Machine-learning estimates for materials that may not exist (not first-principles results)

According to ML-r²SCAN and r²SCAN+rVV10, ordered Ba0.5Ca0.5RaS2 (#10) has a static dielectric constant of 14.1.
According to ML-r²SCAN and HSE06, melilite-type Y2Be2GeO7 has a static dielectric constant of 11.7.
According to ML-r2SCAN, NpPuO4 (#166) has a static dielectric constant of 22.1.
According to ML-r2SCAN, Cd2AlSbO6 (P21/c) has a static dielectric constant of 17.9.
At the ML-r²SCAN+U and HSE06 level, Y3Ta6O11 (#164) shows a static dielectric constant of 13.8.
At the ML-r2SCAN level, NaDyS2 (#14) shows a static dielectric constant of 13.3.
According to ML-r2SCAN, LiSbCN2 (Pnma) has a static dielectric constant of 16.8.
At the ML-r2SCAN level, SnH16C8S4O6 (#14) shows a static dielectric constant of 4.56.
According to ML-r²SCAN+U and HSE06, HP-VPP has a static dielectric constant of 8.2.
At the ML-r²SCAN+U and HSE06 level, ordered Ba0.75Ca2.25Cr2O6 (#4) shows a static dielectric constant of 16.1.
According to ML-r²SCAN+rVV10 and HSE06, U3Cl4O6F2 (Pmmm) has a static dielectric constant of 9.0.
At the ML-r2SCAN level, LiSn2O3(OH)3 (P1) shows a static dielectric constant of 9.0.
According to ML-r2SCAN, Bi3O4Br (#198) has a static dielectric constant of 29.1.
According to ML-r2SCAN, LAO (#73) has a static dielectric constant of 22.7.
At the ML-r²SCAN+U, with HSE06's ε∞ level, TaNbCo4O9 (#2) shows a static dielectric constant of 25.4.
According to ML-r2SCAN, CaV2Sb6P15O54 (#35) has a static dielectric constant of 8.3.
At the ML-r2SCAN level, trifluorosulfonium tetrafluoroborate (#186) shows a static dielectric constant of 4.10.
At the ML-r2SCAN level, Na4MoO5 (#15) shows a static dielectric constant of 9.5.
According to ML-PBEsol, CdSm2O4 (#62) has a static dielectric constant of 21.2.
At the ML-r²SCAN and r²SCAN+rVV10 level, Ba(OH)F·4H2O (#2) shows a static dielectric constant of 7.0.
At the ML-r²SCAN and r²SCAN+rVV10 level, Ga2SiI8 (#12) shows a static dielectric constant of 8.8.
According to ML-r²SCAN and r²SCAN+rVV10, Fr2MnTiS4 (#15) has a static dielectric constant of 8.3.
According to ML-r²SCANh, Cd3SbBr3 (#6) has a static dielectric constant of 8.4.
At the ML-r²SCAN and r²SCAN+rVV10 level, HgCd3Te4 (P-43m) shows a static dielectric constant of 13.1.
According to ML-r2SCAN, beryllium oxide (#223) has a static dielectric constant of 6.6.
According to ML-r2SCAN, ordered Gd11Ta1.5Nb1.5O24 (#151) has a static dielectric constant of 23.3.
According to ML-r2SCAN, ZnZrN2 (#122) has a static dielectric constant of 14.0.
At the ML-r²SCAN+U, with HSE06's ε∞ level, SrLaFeSnO6 (#7) shows a static dielectric constant of 23.5.
According to ML-r²SCAN and r²SCAN+rVV10, W2SeS3 (P-6m2) has a static dielectric constant of 10.8.
According to ML-r²SCAN and r²SCAN+rVV10, zinc hydride (#137) has a static dielectric constant of 11.4.
According to ML-r2SCAN, tetragonal cerium vanadate (#141) has a static dielectric constant of 13.9.
According to ML-r2SCAN, Nb4Ga2Sb2Pd3Pt (P21) has a static dielectric constant of 27.2.